Estimates, from a fitted model

For each compound: ML-estimated thermal conductivity [W m⁻¹ K⁻¹]; ML-estimated shear modulus [GPa]; ML-estimated formation enthalpy [eV/at.]; ML-estimated melting point [kelvin]
AgH [P6_3mc, hexagonal] is 3.2, 18.5, 0.19, 689
K3Sb7Se12 is 0.8, 10.5, -0.51, 779
Sb1.8As0.2S5 is 1.2, 11.3, -0.19, 664
Ho6Si2PtS14 is 1.1, 36.0, -1.78, 1626
La3Bi5O12 is 1.2, 34.3, -2.21, 1486
Be0.8Cd0.2GeAs2 is 9, 46.6, -0.16, 1193
CsLi2PtCl7 is 0.71, 8.2, -1.46, 671
Sr3PCl3 is 2.1, 23.0, -2.33, 1488